# Values estimated by a neural network (not first-principles results)

[ML-r2SCAN+rVV10] P21/m HfTe3(001) on Cmc21 Ge2ON2(110) (remark: this method failed a lab check): work of separation per unit area = 0.40 J/m^2
[ML-r2SCAN+rVV10] orthorhombic SrCdGeS4 [Ama2]: estimated Eg = 2.73 eV
[an ML model of a dielectric-dependent hybrid + spin-orbit coupling] NaSb0.75Ta0.25O3/AgTaO3 interface on a (001) CaZrO3 substrate (remark: this method failed a lab check): conduction-band edge of AgTaO3 above that of NaTa0.25Sb0.75O3 = 0.56 eV
[ML-DFT (r2SCAN)] tetragonal Sc2TiInN [P4/mmm], (102) face: workfunction = 3.35 eV
[ML-DFT (r2SCAN)] Sc4V2C3As3 [C2/c]: plasma energy = 2.10 eV
[ML-r2SCAN+rVV10 with HSE06 band edges] cubic PbS(100)/cubic Ge(110) heterojunction, lattice match 2: valence-band edge of PbS above that of Ge = -0.44 eV
[ML-r2SCAN+rVV10] hexagonal TiSe(10-10) grown on orthorhombic InI(001) (remark: this method failed a lab check): work of separation per unit area = 0.53 J/m^2
[ML-r2SCAN+rVV10] tetragonal CaY2Te4 [I4cm]: mh = 0.50 m_e
[ML-r2SCAN+rVV10] bcc Mo(110) grown on cubic PbTe(100) (remark: this method failed a lab check): work of separation per unit area = 2.16 J/m^2
[ML-DFT (r2SCAN)] tetragonal TiRh6Zn5 [P42/m]: G-modulus = 81 GPa
[ML-DFT (r2SCAN)] cubic Ho4Hg3Sb8S6 [F-43m]: r2SCAN plasma frequency = 1.67 eV
[ML-r2SCAN+rVV10 with HSE06 band edges] P-3m1 Sc2C(0001) on Fm-3m LiF(100) (remark: this method failed a lab check): n-type Schottky barrier height = 4.01 eV